Estimated by a model fitted to DFT

- I41/a CaWO4(001) on P4/nmm BiOF(001): ML-predicted r²SCAN+rVV10 work of separation 0.8 J/m²
- tetragonal Ba2Nb5O9 (001) on a tetragonal AlGaAs2 (112) [zincblende (110)] substrate: ML-predicted r²SCAN+rVV10 (remark: this method failed a lab check: work of separation) work of separation 0.9 J/m²
- cubic YPt3 (110) on a tetragonal CuGaSe2 (110) substrate: ML-predicted r²SCAN+rVV10 (remark: this method failed a lab check: work of separation) work of separation 2.1 J/m²
- P63/mmc Mo2GaC(0001) on P63mc AlN(10-10): ML-predicted r²SCAN+rVV10 (remark: this method failed a lab check: work of separation) work of separation 2.8 J/m²
- cubic Ag (100) on an orthorhombic CaBr2 (010) substrate: ML-predicted r²SCAN+rVV10 (remark: this method failed a lab check: work of separation) work of separation 0.4 J/m²
- cubic VIr3 (110) on a cubic LaPt2 (111) substrate: ML-predicted r²SCAN+rVV10 work of separation 4.1 J/m²
- Fm-3m TaN(100) on Cmcm TaB(111): ML-predicted r²SCAN+rVV10 work of separation 3.6 J/m²
- hexagonal Ti2GaN (0001) on an orthorhombic Na2PtO2 (011) substrate: ML-predicted r²SCAN+rVV10 (remark: this method failed a lab check: work of separation) work of separation 0.9 J/m²
- Cmcm YGe(001) on I-42d MgSiAs2(110): ML-predicted r²SCAN+rVV10 (remark: this method failed a lab check: work of separation) work of separation 1.5 J/m²
- hexagonal Ti (0001) on a rhombohedral KLaO2 (10-14) substrate: ML-predicted r²SCAN+rVV10 (remark: this method failed a lab check: work of separation) work of separation 1.3 J/m²
- tetragonal YSi2 (103) on a monoclinic Pd5B2 (100) substrate: ML-predicted r²SCAN+rVV10 work of separation 3 J/m²
- tetragonal Hf3Te2 (001) on a cubic YN (100) substrate: ML-predicted r²SCAN+rVV10 (remark: this method failed a lab check: work of separation) work of separation 0.6 J/m²
- cubic Ir2P (111) on a tetragonal TiSb2 (101) substrate: ML-predicted r²SCAN+rVV10 work of separation 2.7 J/m²
- orthorhombic Fe3Al2Si4 (021) on a rhombohedral InSe (0001) substrate: ML-predicted r²SCAN+rVV10 (remark: this method failed a lab check: work of separation) work of separation 0.7 J/m²
- cubic InSb (100) on a cubic KCl (100) substrate: ML-predicted r²SCAN+rVV10 work of separation 0.3 J/m²
- hexagonal PtSb (10-10) on a tetragonal Cu2ZnGeTe4 (001) substrate: ML-predicted r²SCAN+rVV10 (remark: this method failed a lab check: work of separation) work of separation 0.8 J/m²
- cubic ZrIr3 (100) on a hexagonal PtSn (10-11) substrate: ML-predicted r²SCAN+rVV10 work of separation 3.7 J/m²
- cubic Au (100) on a rhombohedral Ba3As2O8 (0001) substrate: ML-predicted r²SCAN+rVV10 (remark: this method failed a lab check: work of separation) work of separation 0.5 J/m²
- cubic FeNi3 (110) on a hexagonal Pt2Si3 (0001) substrate: ML-predicted r²SCAN+rVV10 work of separation 4.4 J/m²
- monoclinic NbSb2 (10-1) on a tetragonal Mo5Ge3 (101) substrate: ML-predicted r²SCAN+rVV10 work of separation 2.1 J/m²
- hexagonal Ti2AlN (0001) on a cubic ZrO2 (111) substrate: ML-predicted r²SCAN+rVV10 (remark: this method failed a lab check: work of separation) work of separation 2.5 J/m²
- P63/mmc PtSb(10-11) on R-3m RbHoSe2(11-20): ML-predicted r²SCAN+rVV10 (remark: this method failed a lab check: work of separation) work of separation 1.1 J/m²
- orthorhombic Cr3C2 (001) on a tetragonal V8N (110) substrate: ML-predicted r²SCAN+rVV10 work of separation 5.2 J/m²
- Al (111) deposited on FeSi-type RhSi (110): ML-predicted r²SCAN+rVV10 (remark: this method has passed no lab check, and failed one on pairs that react) work of separation 2.3 J/m²
- cubic Nb3Pt (110) on a hexagonal GaN (11-20) substrate: ML-predicted r²SCAN+rVV10 (remark: this method failed a lab check: work of separation) work of separation 3.1 J/m²
- orthorhombic ZrSi (010) on a cubic NdPt2 (110) substrate: ML-predicted r²SCAN+rVV10 work of separation 3.3 J/m²
- monoclinic TaS3 (10-1) on a tetragonal ZrH2 (112) substrate: ML-predicted r²SCAN+rVV10 work of separation 2.2 J/m²
- cubic Cu15Si4 (100) on a tetragonal Hf2Si (001) substrate: ML-predicted r²SCAN+rVV10 work of separation 4.2 J/m²
- tetragonal Zr5Te4 (100) on a cubic HfRu (100) substrate: ML-predicted r²SCAN+rVV10 work of separation 2.8 J/m²
- rhombohedral Ni3Se2 (01-12) on an orthorhombic Ni2Si (101) substrate: ML-predicted r²SCAN+rVV10 work of separation 1.9 J/m²
- trigonal Ge2Sb2Te5 (0001) on a cubic Rb2Se (111) substrate: ML-predicted r²SCAN+rVV10 work of separation 0.2 J/m²
- hexagonal Cd (0001) on a tetragonal TiH2 (101) substrate: ML-predicted r²SCAN+rVV10 work of separation 1.2 J/m²